These calculated values have been blurred a little, so none is exact

| Formula | Space group | Case | Theory | Remark | Result |
|---|---|---|---|---|---|
| monoclinic ZrO2 | - | Ta_Zr substitution beside gallium substituting for zirconium | approximate HSE06 | - | binding energy (positive if they attract) (Ga_Zr(0) + Ta_Zr(+1) → Ga_Zr–Ta_Zr(+1)) 0.18 eV |
| monoclinic HfO2 | - | In_Hf-Si_Hf pair | approximate HSE06 | some electrons of In_Hf–Si_Hf(-2) may be the host's own | binding energy (positive if they attract) (In_Hf(-1) + Si_Hf(-1) → In_Hf–Si_Hf(-2)) 0.75 eV |
| CaF2 | Fm-3m | Na_Ca-Na_Ca pair | approximate HSE06 | - | ε(-1/-2) above the valence band maximum 1.43 eV |
| alpha-quartz SiO2 | - | substitutional boron on the silicon sublattice next to germanium at a silicon site | approximate HSE06 | - | pair binding energy at total charge -1 -0.08 eV |
| zinc-blende SiGe | - | nearest-neighbor pair of a H atom at an interstitial site and a Sb_Si substitution, an ordered alloy | approximate HSE06 | Sb_Si–H_i(0) can rearrange into a lower defect; Sb_Si–H_i can rearrange into a lower defect | complex binding energy for total charge 0 0.65 eV |
| WS2 | P63/mmc | migration of interstitial Cr, bulk 2H, charge +1, unpaired electrons: 5 | approximate r2SCAN | - | kinetic barrier to long-range diffusion (within the (0 0 1) plane) 1.09 eV |
| C | Fd-3m | arsenic on the carbon site next to arsenic replacing a carbon atom | approximate HSE06 | As_C–As_C(0) has rearranged away from the named sites; the host may rearrange around As_C–As_C(0); As_C–As_C(0) may not be converged | binding energy for all-neutral constituents 0.81 eV |
| Hf0.5Zr0.5O2 in hafnia's polar orthorhombic form, with Hf and Zr in alternate (001) planes | - | one La atom in place of a host Zr atom as a nearest neighbour of one La atom in place of a host Hf atom | approximate HSE06 | - | binding energy of the -2 complex -0.24 eV |
| SnO2 | P42/mnm | Sb interstitial in charge state +3, rutile | approximate r2SCAN | - | diffusion barrier (along [1 -1 0]) 1.71 eV |
| ZnS | - | Ag interstitial, q = +1, zinc-blende | approximate r2SCAN | - | diffusion barrier (in all three dimensions) 0.22 eV |
| α-Al2O3 | R-3c | C_Al-C_Al complex | approximate HSE06 | C_Al–C_Al(-4) may not be converged; C_Al–C_Al(-6) may not be converged | -4/-6 charge-state transition energy above the VBM 6.53 eV |
| zinc-blende CdTe | F-43m | Ga_Cd-Ga_Cd complex | approximate HSE06 | - | +2/0 thermodynamic level (from VBM) 1.7 eV |
| zinc-blende GaP | - | vacant Ga site beside Cd at a Ga site | approximate HSE06 | Cd_Ga–v_Ga can rearrange into a lower defect | -3/-4 level, VBM-referenced 1.84 eV |
| bulk hexagonal BN | - | Mg in place of one B atom next to a vacant N site | approximate HSE06 | - | binding energy (positive if they attract) (Fermi level at mid-gap) 4.68 eV |
| hafnon, HfSiO4 | - | complex of Ti at a Hf site and a V_Hf vacancy | approximate HSE06 | the host may rearrange around Ti_Hf–v_Hf(+1) | ε(+1/0) referenced to the valence band edge 0.87 eV |
| litharge-type SnO | - | H interstitial in the first coordination shell of H at an interstitial site | approximate HSE06 | - | binding energy of the +2 complex 0.45 eV |